1. P-4m2 HgCdTe2(001) [zincblende (100)]/Fm-3m KBr(110) junction: ML-r2SCAN+rVV10 with HSE06 band edges barrier height for holes going from HgCdTe2 to KBr 2.18 eV
2. interface of In0.5625Ga0.4375As0.5P0.5 with Zn0.8125Cd0.1875S0.4375Te0.5625, strained to GaAs0.875Sb0.125 (001): ML-HSE06 + spin-orbit coupling (remark: this method failed a lab check) barrier height for holes going from In0.5625Ga0.4375As0.5P0.5 to Zn0.8125Cd0.1875S0.4375Te0.5625 0.09 eV
3. Zn2VO(PO4)2 (space group I4cm): ML-hybrid DFT (HSE06) predicted VBM–CBM gap 4.66 eV
4. TiGeTe4O12 (space group P4/mnc): ML-DFT (r2SCAN) r2SCAN high-frequency relative permittivity 4.88
5. DyPd12Sn3 (space group P4/mmm): ML-DFT (r2SCAN) plasma energy ħω_p 2.64 eV
6. Mg2Zr2N (space group P-3m1): ML-DFT (r2SCAN) bulk modulus 82 GPa
7. Cu2ZnSiTe4 (space group I-42m), point defect Li(Zn): ML-r2SCAN+rVV10 with HSE06 band edges (remark: further charges may be stable) trap level Et − Ev (0/-1) 0.03 eV
8. InTh5 (space group P-3m1): ML-DFT (r2SCAN) predicted VBM–CBM gap 0.00 eV
9. WCo5Ga4 (space group P4/mmm), (100) surface: ML-BEEF-vdW, on RPBE's structures adsorption energy ΔE_Cl calculated with the BEEF-vdW functional -1.65 eV
10. ML HfS2/Sb(01-12) interface: ML-r2SCAN+rVV10 with HSE06 band edges (remark: this method failed a lab check) barrier height ΦBn 0.25 eV
11. Mg2TiO4 (space group C2): ML-DFT (r2SCAN) static εr 16.2
12. RaB2Se4 (space group P-1), point defect Ra(i), at the chemical potential limit most favorable to the defect: ML-r2SCAN+rVV10 with HSE06 band edges (remark: further charges may be stable) formation energy ΔEf with the Fermi level at the center of the bandgap 4.60 eV
13. Li3GdI3Br3 (space group Cm): ML-r2SCAN+rVV10 effective mass of holes 1.36 m0
14. norbergite-type Al3BO6: ML-DFT (r2SCAN) r2SCAN high-frequency relative permittivity 3.03
15. Hg0.6875Zn0.3125Se0.125Te0.875/Cd0.8125Mg0.1875Te on CdTe(001): ML-HSE06 + spin-orbit coupling (remark: this method failed a lab check) barrier height for electrons going from Hg0.6875Zn0.3125Se0.125Te0.875 to Cd0.8125Mg0.1875Te 0.99 eV
16. Nb2WSe2Te4 (space group Cm): ML-r2SCAN+rVV10 predicted VBM–CBM gap 0.00 eV
17. TiMn7Ni8Ge8 (space group P21/m): ML-DFT (r2SCAN) elastic shear modulus 62 GPa
18. a-Zr21.3Sr18.1O60.6: ML-r2SCAN+rVV10 (remark: a learned potential made the glass) mass per unit volume 4.87 g cm⁻³
19. Mn2Sb2Se7 (space group Imm2): ML-hybrid DFT (HSE06) predicted VBM–CBM gap 0.00 eV
20. Na2MnS2 (space group P4/mbm): ML-r2SCANh predicted VBM–CBM gap 3.12 eV
21. Li21Yb7Ga2Bi2 (space group P-6m2): ML-DFT (r2SCAN) elastic shear modulus 15.1 GPa
22. In3AsS6 (space group C2), at 300 K: ML-r2SCAN+rVV10 lattice thermal conductivity κl in the absence of isotopic disorder 1.24 W/(m K)
23. (10-11) MgVB4 surface (space group P6/mmm): ML-DFT-PBEsol surface energy γ 2.62 J/m2
24. (11-1) CaGeO3 surface (space group P21/m), from the bulk band edges: ML-DFT (r2SCAN) E_vac − E_VBM 7.04 eV
25. PrGaCoGeC (space group P-3m1): ML-DFT (r2SCAN) bulk modulus 114 GPa
26. ML ZrS2/Sb(01-12) interface: ML-r2SCAN+rVV10 work of adhesion W_adh for rigid separation 0.37 J/m2
27. Mg7Si2Bi2 (space group P-4m2): ML-DFT (r2SCAN) r2SCAN-BTE orientationally averaged lattice thermal conductivity at room temperature in the isotopically pure limit 1.59 W/(m K)
28. P-3m1 SnSe2(0001)/P-3m1 SnS2(0001) junction: ML-r2SCAN+rVV10 with HSE06 band edges barrier height for holes going from SnSe2 to SnS2 0.86 eV
29. crystalline Zr3TiN4 on amorphous ZrO2: ML-DFT (r2SCAN) (remark: a learned potential made the glass; this method failed a lab check) EWF 3.50 eV
30. SrCa5Zn2Si2Ag6 (space group P1): ML-DFT (r2SCAN) plasma energy ħω_p 2.74 eV
31. (001) Er3In2CuSiS9 surface (space group P21/m): ML-r2SCAN+D4 surface energy γ 0.47 J/m2
32. SrGeF6 (space group R-3): ML-DFT (r2SCAN) r2SCAN-BTE orientationally averaged lattice thermal conductivity at room temperature in the isotopically pure limit 1.12 W/(m K)